Machine-learning estimates, not calculations

- Cr (100)/LaB6 (111): surrogate r2SCAN+rVV10 work of separation 2.07 J/m²
- P63/mcm Sc5Ge3(10-10) on I4/mcm Ta2Si(101): surrogate r2SCAN+rVV10 work of separation 3.76 J/m²
- C2/m CoGe(110) on R-3m LiPb(11-20): surrogate r2SCAN+rVV10 work of separation 1.74 J/m²
- P63mc MoN(10-10) on Fm-3m AgBr(100): surrogate r2SCAN+rVV10 (remark: this method failed a lab check: work of separation) work of separation 1.09 J/m²
- Ta2AlC (0001)/Co2AlSi2 (0001): surrogate r2SCAN+rVV10 work of separation 4.76 J/m²
- NiGe (011)–Ca (001) interface: surrogate r2SCAN+rVV10 (remark: this method has passed no lab check, and failed one on pairs that react) work of separation 2.26 J/m²
- Fd-3m C(111) on Fmmm Rb2P3(111): surrogate r2SCAN+rVV10 work of separation 1.34 J/m²
- Sb2Te2Se (0001)/Cd2GeAs4 (100): surrogate r2SCAN+rVV10 work of separation 0.35 J/m²
- Sc2O2S (0001)/InAs (110): surrogate r2SCAN+rVV10 work of separation 0.31 J/m²
- CoSi2 (111)/GeSe (100): surrogate r2SCAN+rVV10 (remark: this method failed a lab check: work of separation) work of separation 0.7 J/m²
- HfSe2 (0001)/cubic GaN (100): surrogate r2SCAN+rVV10 work of separation 0.57 J/m²
- TmAu (110)/Fe (111): surrogate r2SCAN+rVV10 work of separation 3.19 J/m²
- TeO3 (10-11)/AlGaN2 (010) [wurtzite (10-10)]: surrogate r2SCAN+rVV10 work of separation 1.91 J/m²
- I4/mmm Ba2SnO4(001) on R-3m Ba2NF(0001): surrogate r2SCAN+rVV10 work of separation 0.4 J/m²
- α-W (110)/CuAl2 (211): surrogate r2SCAN+rVV10 work of separation 4.03 J/m²
- NdZn (100)/CsPbCl3 (100): surrogate r2SCAN+rVV10 (remark: this method failed a lab check: work of separation) work of separation 1.61 J/m²
- SnTe (100)/P (010): surrogate r2SCAN+rVV10 work of separation 0.39 J/m²
- Mn2Au (001)/MgF2 (100): surrogate r2SCAN+rVV10 (remark: this method failed a lab check: work of separation) work of separation 0.5 J/m²
- KH (110)/SrTiO3 (100): surrogate r2SCAN+rVV10 work of separation 1.37 J/m²
- Immm V3B4(001) on Im-3m V(100): surrogate r2SCAN+rVV10 work of separation 7.1 J/m²
- Ca(001) on MgTiO3(0001) (ilmenite structure): surrogate r2SCAN+rVV10 (remark: this method failed a lab check: a work of adhesion's change between two substrates) work of separation 1.63 J/m²
- ScGe (111)/Nb3S4 (11-20): surrogate r2SCAN+rVV10 work of separation 1.36 J/m²
- ZrRu (110)/ZnSnSb2 (110): surrogate r2SCAN+rVV10 (remark: this method failed a lab check: work of separation) work of separation 2.17 J/m²
- P6/mmm SrAg5(0001) on Pbam Ca2SnO4(010): surrogate r2SCAN+rVV10 (remark: this method failed a lab check: work of separation) work of separation 1.8 J/m²
- Pnma Ni2Si(001) on P4/mbm Hf3Ge2(110): surrogate r2SCAN+rVV10 work of separation 4.69 J/m²
- Fm-3m Pt(111) on R-3m TlBiS2(10-14): surrogate r2SCAN+rVV10 (remark: this method failed a lab check: work of separation) work of separation 1.87 J/m²
- Bi (0001)/Nd2O2Te (103): surrogate r2SCAN+rVV10 (remark: this method failed a lab check: work of separation) work of separation 0.4 J/m²
- P4/mmm Ba2Nb5O9(001) on Im-3m Cr(100): surrogate r2SCAN+rVV10 work of separation 3.01 J/m²
- LaRh2 (111)/Ti2AlN (0001): surrogate r2SCAN+rVV10 work of separation 3.17 J/m²
- Ir2Si (100)/CoPt (100): surrogate r2SCAN+rVV10 work of separation 4.75 J/m²
- Sb2S3 (100)/SiC2N4 (110): surrogate r2SCAN+rVV10 work of separation 0.17 J/m²
- NiAl (110)/CaGeN2 (110): surrogate r2SCAN+rVV10 (remark: this method failed a lab check: work of separation) work of separation 1.47 J/m²